Values estimated by a neural network for possibly hypothetical materials (not calculations).

Fe7H14VNaO9P2 [P-1] | ML-r2SCAN meta-GGA | Eg (r2SCAN, no SOC): 0.97 eV
SbOP [C2/m] | ML-r2SCAN meta-GGA | Eg (r2SCAN, no SOC): 0.85 eV
Ca2Ru7O18 [P-1] | ML-r2SCAN meta-GGA | Eg (r2SCAN, no SOC): 0.28 eV
(V₂H₆)(HPO₃F)₂ [C2/c] | ML-r2SCAN meta-GGA | Eg (r2SCAN, no SOC): 2.62 eV
Fr2KRuF6 [P1] | ML-r2SCAN meta-GGA | Eg (r2SCAN, no SOC): 1.03 eV
Li₄IBrCl₂ [I-4] | ML-r2SCAN meta-GGA | Eg (r2SCAN, no SOC): 5.35 eV
Ag(CrF2)2(AsF6) [P-1] | ML-r2SCAN meta-GGA | Eg (r2SCAN, no SOC): 1.84 eV
CaSnSe3 [R-3] | ML-r2SCAN meta-GGA | Eg (r2SCAN, no SOC): 1.27 eV
CsRbGeBr2Cl2 [I4mm] | ML-r2SCAN meta-GGA | Eg (r2SCAN, no SOC): 1.62 eV
KTlAs₂S₄ [P6₃22] | ML-r2SCAN meta-GGA | Eg (r2SCAN, no SOC): 1.82 eV
Na₃FeZnH₆ [R-3m] | ML-r2SCAN meta-GGA | Eg (r2SCAN, no SOC): 0.73 eV
Sr7Ca2Ta4O19 [P-1] | ML-r2SCAN meta-GGA | Eg (r2SCAN, no SOC): 4.20 eV
C9H15F3Sb [P-1] | ML-r2SCAN meta-GGA | Eg (r2SCAN, no SOC): 3.54 eV
Li₂ThGeSe₄ [P2/m] | ML-r2SCAN meta-GGA | Eg (r2SCAN, no SOC): 1.33 eV
Be₂Te₃O₈ [Cmce] | ML-r2SCAN meta-GGA | Eg (r2SCAN, no SOC): 3.70 eV
In₂HfMoO₈ [Cmmm] | ML-r2SCAN meta-GGA | Eg (r2SCAN, no SOC): 1.64 eV
SrPSe₃ [P2₁/c] | ML-r2SCAN meta-GGA | Eg (r2SCAN, no SOC): 2.66 eV
Sr₂(AsF₆)(HF₂)F₂ [P-1] | ML-r2SCAN meta-GGA | Eg (r2SCAN, no SOC): 5.91 eV
PbGa₂O₂S₂ [Cccm] | ML-r2SCAN meta-GGA | Eg (r2SCAN, no SOC): 2.80 eV
Ca₃HfZr₂N₆ [C2/m] | ML-r2SCAN meta-GGA | Eg (r2SCAN, no SOC): 0.85 eV
LiBa2TaN3F [Pbca] | ML-r2SCAN meta-GGA | Eg (r2SCAN, no SOC): 2.88 eV
SrZnSn₂(BO₃)₂F₂ [P-3] | ML-r2SCAN meta-GGA | Eg (r2SCAN, no SOC): 3.24 eV
Ag2CdSiSeTe3 [Cm] | ML-r2SCAN meta-GGA | Eg (r2SCAN, no SOC): 0.67 eV
CsNa₂ICl₂ [P2₁/m] | ML-r2SCAN meta-GGA | Eg (r2SCAN, no SOC): 4.50 eV